Neural-network predictions:

Crystal; Space group; Case; Functional; Ionization potential [eV]
rhombohedral Mg4Se3O(11-20) surface; R3m; -; ML-r2SCAN meta-GGA; 6.04
tetragonal LiLaYTiO5Cl(100) surface; P4/nmm; -; ML-r²SCAN+rVV10; 6.16
orthorhombic GaSn2Br5(001) surface; Cmcm; -; ML-r2SCAN meta-GGA; 6.21
monoclinic SiI2Br(001) surface; C2/m; -; ML-r²SCAN+rVV10; 6.69
monoclinic ordered CaSnAs1.5P0.5(101) surface; C2; -; ML-r²SCAN+rVV10; 4.74
monoclinic La11Y5O24(10-1) surface; C2; -; ML-r2SCAN meta-GGA; 4.60
monoclinic ordered Cs2Mg3Al1.5In0.5Se7(10-1) surface; C2; -; ML-r2SCAN meta-GGA; 4.89
Na2GaAlS4; Fm-3m; (331) surface; ML-r2SCAN meta-GGA; 5.12
orthorhombic CrAsS3(001) surface; Pnma; -; ML-r²SCAN+U; 5.79
orthorhombic Cs2Mg3SiP4(111) surface; Fmmm; -; ML-r²SCAN+rVV10; 3.13
trigonal Li2Sc3Mo2As3O18(01-13) surface; P3m1; -; ML-r²SCAN+rVV10; 6.18
monoclinic Be2Al2O4(OH)4(011) surface; P21/c; -; ML-r²SCAN+rVV10; 6.43
hexagonal Rb3Rh2I9(11-20) surface; P63/mmc; -; ML-r²SCAN+rVV10; 5.53
orthorhombic CsTl3Sn4Te6(100) surface; Aem2; -; ML-r²SCAN+rVV10; 3.88
La2Sn2P5H; P21; (012) surface; ML-r2SCAN meta-GGA; 4.51
monoclinic BiO2(110) surface; C2/c; -; ML-r2SCAN meta-GGA; 5.48
monoclinic ZnNiP2S6(100) surface; C2; -; ML-r²SCAN+rVV10; 6.13
rhombohedral Mg2BeSi4Sb4Cl6(0001) surface; R-3m; -; ML-r²SCAN+rVV10; 5.07
C12H15NO8S; P21; (100) surface; ML-r2SCAN meta-GGA; 6.07
orthorhombic ordered Rb0.5Li0.5YO2(100) surface; Cmcm; -; ML-r2SCAN meta-GGA; 3.94
rhombohedral SrTa2As2O9(02-21) surface; R-3m; -; ML-r2SCAN meta-GGA; 6.43
monoclinic InTi2O5(10-1) surface; P2/m; -; ML-r2SCAN meta-GGA; 5.82
tetragonal Rb3PdBr5(301) surface; P4/mbm; -; ML-r²SCAN+rVV10; 5.50
Pb2AlSbO6; P1; (1-31) surface; ML-r2SCAN meta-GGA; 5.98